ML-DFT (r2SCAN) predicts that GaLaOS2 [No. 62] (at 300 K) has an isotopically pure lattice thermal conductivity of 3.4 W/m·K.

ML-DFT (r2SCAN) predicts that Sn14Al14PuNa2S38 [No. 33] has a direction-averaged phonon thermal conductivity of the isotopically pure crystal at 300 K from the Boltzmann transport equation with r2SCAN of 1.02 W/m·K.

ML-DFT (r2SCAN) predicts that Nb2Li3Na3S8 [No. 167] (temperature: 300) has a direction-averaged phonon thermal conductivity of the isotopically pure crystal at 300 K from the Boltzmann transport equation with r2SCAN of 0.71 W/m·K.

ML-r2SCAN+rVV10 predicts that AlCdAsS [No. 160] (temperature: 300) has a direction-averaged phonon thermal conductivity of the isotopically pure crystal at 300 K from the Boltzmann transport equation with r2SCAN of 15.7 W/m·K.

ML-DFT (r2SCAN) gives Ca2PaN3 [Immm] (at 300 K) an isotopically pure lattice thermal conductivity of 9.2 W/m·K.

ML-DFT (r2SCAN) gives IrYCdO4 [No. 1] (at 300 K) an isotopically pure lattice thermal conductivity of 5.9 W/m·K.

ML-DFT (r2SCAN) gives SrGaHClF5 [P312] (at 300 K) an isotopically pure lattice thermal conductivity of 1.47 W/m·K.

ML-DFT (r2SCAN) predicts that Al3InNiAs4Se [No. 8] (temperature: 300) has a direction-averaged phonon thermal conductivity of the isotopically pure crystal at 300 K from the Boltzmann transport equation with r2SCAN of 10.2 W/m·K.

ML-DFT (r2SCAN) predicts that TaSiN3 [No. 31] has a direction-averaged phonon thermal conductivity of the isotopically pure crystal at 300 K from the Boltzmann transport equation with r2SCAN of 36 W/m·K.

ML-DFT (r2SCAN) predicts that Al3Lu3Y12Li2Se28 [No. 147] has a direction-averaged phonon thermal conductivity of the isotopically pure crystal at 300 K from the Boltzmann transport equation with r2SCAN of 1.08 W/m·K.

ML-r2SCAN+U predicts that Sc2FeYO6 [No. 11] (at 300 K) has an isotopically pure lattice thermal conductivity of 5.6 W/m·K.

ML-r2SCAN+U+rVV10 predicts that NbScO4 [No. 23] (at 300 K) has an isotopically pure lattice thermal conductivity of 4.6 W/m·K.

ML-DFT (r2SCAN) gives NaSrFeF6 [P21/m] (at 300 K) an isotopically pure lattice thermal conductivity of 1.21 W/m·K.

ML-r2SCAN+rVV10 predicts that kesterite SnBeCu2Se4 has a direction-averaged phonon thermal conductivity of the isotopically pure crystal at 300 K from the Boltzmann transport equation with r2SCAN of 6.6 W/m·K.

ML-r2SCAN+rVV10 predicts that YIn4As3P3 [P21/c] (at 300 K) has an isotopically pure lattice thermal conductivity of 2.11 W/m·K.

ML-DFT (r2SCAN) predicts that Pb4Zr3TiO12 [R3c] (at 300 K) has an isotopically pure lattice thermal conductivity of 1.37 W/m·K.